Machine-learning estimates, not calculations

We ran ML-estimated r2SCAN+rVV10 on cubic CoSi$_{2}$ (110)/β-Ta$_{2}$N (10$\bar{1}$0) and found that its work of separation W$_{sep}$ is 3.63 J m⁻².
When L12-ordered CuAu$_{3}$ (110)/cubic Si (100) is calculated with ML-estimated r2SCAN+rVV10 (remark: this method failed a lab check: work of separation), the work of separation W$_{sep}$ is 2.87 J m⁻².
When Pm-3m LuPd(110) on P-62m TaN(11-20) is calculated with ML-estimated r2SCAN+rVV10, the work of separation W$_{sep}$ is 2.89 J m⁻².
When tetragonal TaAs (103)/orthorhombic TiSi (110) is calculated with ML-estimated r2SCAN+rVV10, the work of separation W$_{sep}$ is 2.33 J m⁻².
When Im-3m Mo(110) on C2/m Pt3Si(10-1) is calculated with ML-estimated r2SCAN+rVV10, the work of separation W$_{sep}$ is 4.24 J m⁻².
We ran ML-estimated r2SCAN+rVV10 on face-centered cubic Au (110)/B2 ThTe (110) and found that its work of separation W$_{sep}$ is 2.32 J m⁻².
We ran ML-estimated r2SCAN+rVV10 on Fm-3m Cu(111) on Fd-3m LuRh2(110) and found that its work of separation W$_{sep}$ is 3.33 J m⁻².
When P63/mmc Ti(10-10) on P213 RhSi(100) is calculated with ML-estimated r2SCAN+rVV10, the work of separation W$_{sep}$ is 4.03 J m⁻².
When cubic NaCl (110)/orthorhombic La$_{2}$TiO$_{5}$ (001) is calculated with ML-estimated r2SCAN+rVV10, the work of separation W$_{sep}$ is 0.83 J m⁻².
We ran ML-estimated r2SCAN+rVV10 on Zn(0001) on OsO2(101) (rutile structure) (remark: this method has passed no lab check, and failed one on pairs that react) and found that its work of separation W$_{sep}$ is 1.4 J m⁻².
When CsCl-type TiTc (110)/cubic AlP (110) is calculated with ML-estimated r2SCAN+rVV10 (remark: this method failed a lab check: work of separation), the work of separation W$_{sep}$ is 3 J m⁻².
When face-centered cubic Pd (100)/orthorhombic CrB (021) is calculated with ML-estimated r2SCAN+rVV10, the work of separation W$_{sep}$ is 5.85 J m⁻².
When hexagonal ScTe (10$\bar{1}$0)/trigonal La$_{2}$O$_{3}$ (0001) is calculated with ML-estimated r2SCAN+rVV10 (remark: this method failed a lab check: work of separation), the work of separation W$_{sep}$ is 0.69 J m⁻².
When cubic FeNi$_{3}$ (111)/cubic YPt$_{3}$ (111) is calculated with ML-estimated r2SCAN+rVV10, the work of separation W$_{sep}$ is 3.58 J m⁻².
When Fd-3m Gd2Ti2O7(100) on Pa-3 MgTe2(100) is calculated with ML-estimated r2SCAN+rVV10, the work of separation W$_{sep}$ is 0.86 J m⁻².
When orthorhombic FeB (210)/CsCl-type ErMg (110) is calculated with ML-estimated r2SCAN+rVV10, the work of separation W$_{sep}$ is 2.96 J m⁻².
When orthorhombic PbO (100)/tetragonal ZnF$_{2}$ (101) is calculated with ML-estimated r2SCAN+rVV10, the work of separation W$_{sep}$ is 0.41 J m⁻².
We ran ML-estimated r2SCAN+rVV10 on tetragonal Nb$_{5}$Ge$_{3}$ (101)/MAX-phase V$_{2}$GaC (0001) and found that its work of separation W$_{sep}$ is 4.74 J m⁻².
We ran ML-estimated r2SCAN+rVV10 on I4/mcm V5Si3(110) on Fm-3m TiC(100) and found that its work of separation W$_{sep}$ is 3.44 J m⁻².
When MAX-phase V$_{2}$GaC (0001)/orthorhombic RuSb$_{2}$ (010) is calculated with ML-estimated r2SCAN+rVV10 (remark: this method failed a lab check: work of separation), the work of separation W$_{sep}$ is 2.99 J m⁻².
We ran ML-estimated r2SCAN+rVV10 on anti-ThCr2Si2-type La$_{2}$BiO$_{2}$ (103)/B3 BeTe (110) (remark: this method failed a lab check: work of separation) and found that its work of separation W$_{sep}$ is 0.75 J m⁻².
We ran ML-estimated r2SCAN+rVV10 on α-Li$_{3}$N (11$\bar{2}$0)/trigonal Mg$_{3}$Nb$_{6}$O$_{11}$ (10$\bar{1}$0) and found that its work of separation W$_{sep}$ is 2.74 J m⁻².
We ran ML-estimated r2SCAN+rVV10 on D0a Cu$_{3}$Al (100)/antifluorite Na$_{2}$Te (111) (remark: this method failed a lab check: work of separation) and found that its work of separation W$_{sep}$ is 0.55 J m⁻².
When B1 HoN (100)/cubic SiC$_{2}$N$_{4}$ (100) is calculated with ML-estimated r2SCAN+rVV10, the work of separation W$_{sep}$ is 0.94 J m⁻².
When Au(001) on Nb-ended Nb2AlC(0001) (211 MAX structure) is calculated with ML-estimated r2SCAN+rVV10 (remark: this method has passed no lab check, and failed one on pairs that react), the work of separation W$_{sep}$ is 4.38 J m⁻².
We ran ML-estimated r2SCAN+rVV10 on hexagonal ScB$_{2}$ (10$\bar{1}$1)/orthorhombic NiSi (001) and found that its work of separation W$_{sep}$ is 2.89 J m⁻².
When FeB-type ZrGe (010)/tetragonal Sr$_{4}$P$_{2}$O (110) is calculated with ML-estimated r2SCAN+rVV10 (remark: this method failed a lab check: work of separation), the work of separation W$_{sep}$ is 1.49 J m⁻².
When trigonal ZrTe$_{2}$ (0001)/tetragonal Ba$_{2}$ZrO$_{4}$ (110) is calculated with ML-estimated r2SCAN+rVV10 (remark: this method failed a lab check: work of separation), the work of separation W$_{sep}$ is 0.37 J m⁻².
We ran ML-estimated r2SCAN+rVV10 on B1 LaBi (100)/cubic BaNbO$_{3}$ (100) and found that its work of separation W$_{sep}$ is 1.02 J m⁻².
We ran ML-estimated r2SCAN+rVV10 on orthorhombic perovskite KNbO$_{3}$ (010)/rhombohedral AlF$_{3}$ (11$\bar{2}$0) and found that its work of separation W$_{sep}$ is 1.34 J m⁻².
When tetragonal PdHg (101)/bcc Cs (100) is calculated with ML-estimated r2SCAN+rVV10, the work of separation W$_{sep}$ is 0.97 J m⁻².
We ran ML-estimated r2SCAN+rVV10 on I4/mcm RbN3(101) on R-3m KDyS2(10-11) and found that its work of separation W$_{sep}$ is 0.52 J m⁻².